# Output of a DFT surrogate for real and hypothetical materials (not simulated directly)

Within ML-r²SCAN, GdYH2O2 in C2/c is found to have a mh* of 1.17 m0.
Ti3Au on 6H-SiC(000-1) was studied in ML-r2SCAN with HSE06 band edges (remark: this method failed a lab check), where its barrier height ΦBn equals 0.80 eV.
A C-for-O substitution in CaSO4 in Cmcm was studied in ML-r2SCAN with HSE06 band edges (remark: further charges may be stable), where its charge-state transition level (-1/0) referenced to the VBM equals 4.87 eV.
BaMg2Bi2(0001) deposited on Sr2Sn(001) was studied in ML-r2SCAN+rVV10 with HSE06 band edges, where its valence band offset Ev(BaMg2Bi2) − Ev(Sr2Sn) equals -0.31 eV.
FeSnO(AlO3) in Pnma was studied in ML-r2SCAN+U+rVV10, where its compression modulus equals 118 GPa.
A dilute Rh solute in Ge in Cmce was studied in ML-r2SCAN+rVV10, where its solution energy relative to the elemental solute equals -0.10 eV.
Ca2YNi9 in R-3m was studied in ML-r²SCAN, where its formation enthalpy equals -0.19 eV/atom.
Within ML-HSE, CH3LaO7S in P43 is found to have an estimated E_gap of 6.60 eV.
Within ML-r²SCAN, the (10-1) surface of Ba2CdBr6 in P21/c is found to have a surface formation energy of 0.21 J/m².
The (131) surface of Mg2GaGe2P5 in C2221 was studied in ML-r²SCAN, where its ionisation energy equals 5.51 eV.
Within ML-r²SCAN, the (010) surface of ordered Sc0.25In0.75N in Pmn21 is found to have a surface formation energy of 1.45 J/m².
Within ML-r2SCAN+rVV10 with HSE06 band edges, cubic ZnS(110) deposited on cubic PbTiO3(100) is found to have a valence band offset Ev(ZnS) − Ev(PbTiO3) of 0.49 eV.
Within ML-r2SCAN+rVV10, Se/Cu site exchange in Cu2Mn3Se4 in Pna21 (charge: 0) is found to have a formation energy of a pair of neighbouring anti-site defects of 3.25 eV.
glassy Sn0.67Ga0.25In0.08O1.83 was studied in ML-r2SCAN+rVV10 (remark: a learned potential made the glass), where its density equals 6.37 g/cm^3.
cubic GaN(110) deposited on LaScO3(100) was studied in ML-r2SCAN+rVV10 with HSE06 band edges, where its valence band offset Ev(GaN) − Ev(LaScO3) equals 1.48 eV.
Cu alloyed with Re (T = 900 K) was studied in ML-r²SCAN, where its grain boundary segregation free energy equals -0.26 eV.